{"formula": "Pnna BiTaO4(010) on Pnnm OsAs2(010)", "xc": "ML-r2SCAN+rVV10", "interface dipole potential [eV]": -0.7}
{"formula": "junction between In0.125Al0.875As0.5625P0.4375 and ZnSe on GaAs(001)", "xc": "ML-HSE06 with spin–orbit coupling", "predicted E_g(second layer) [eV]": 2.3}